Estimates for ideal, clean interfaces

| compound | method | remark | W_sep [J/m^2] |
|---|---|---|---|
| cubic Co2MnGe(100) deposited on cubic LaPt2(110) | ML-estimated r²SCAN+rVV10 | - | 3.49 |
| cubic Al(110) deposited on orthorhombic CaTiO3(010) | ML-estimated r²SCAN+rVV10 | this method failed a lab check: work of separation | 1.43 |
| cubic Cu(110) deposited on cubic Ac(100) | ML-estimated r²SCAN+rVV10 | - | 2.7 |
| orthorhombic NiSi(001) deposited on hexagonal ZrTe(10-11) | ML-estimated r²SCAN+rVV10 | - | 2.68 |
| cubic PrHg(110) deposited on rhombohedral PdCoO2(01-12) | ML-estimated r²SCAN+rVV10 | - | 2.72 |
| P63/mmc RhTe(10-10) on P63mc ZnS(10-10) | ML-estimated r²SCAN+rVV10 | this method failed a lab check: work of separation | 0.39 |
| tetragonal HfGeO4(001) deposited on cubic LiBr(100) | ML-estimated r²SCAN+rVV10 | - | 0.38 |
| rhombohedral Ti8C5(01-12) deposited on tetragonal Mo3B2(100) | ML-estimated r²SCAN+rVV10 | - | 5.02 |
| orthorhombic Ag3PS4(010) deposited on trigonal SrMg2N2(0001) | ML-estimated r²SCAN+rVV10 | - | 1.03 |
| Fd-3m HfMo2(100) on Fm-3m ScB12(100) | ML-estimated r²SCAN+rVV10 | - | 6.29 |
| orthorhombic Nb3B4(001) deposited on cubic YPd3(100) | ML-estimated r²SCAN+rVV10 | - | 4 |
| P63/mmc Co(10-11) on Pbcn Mo2C(111) | ML-estimated r²SCAN+rVV10 | - | 3.85 |